film of crystalline YTaC2 on Al2O3, with 4.5 interfacial O atoms per nm² | ML-r²SCAN (remark: a learned potential made the glass; this method failed a lab check) | effective metal work function 3.61 eV
tetragonal MgP (space group P42/mnm, #136) | ML-r²SCAN | incompressibility 58 GPa